Output of a DFT surrogate

[ML-r2SCAN with HSE06's shift] glassy Al8Te32Se54S6 (at.%) (remark: a learned potential made the glass; this method failed a lab check): estimated Tauc gap = 0.9 eV
[ML-r2SCAN with HSE06's shift] amorphous Si52Ca23B21Al4 oxide (remark: a learned potential made the glass; this method failed a lab check): estimated Tauc gap = 6.9 eV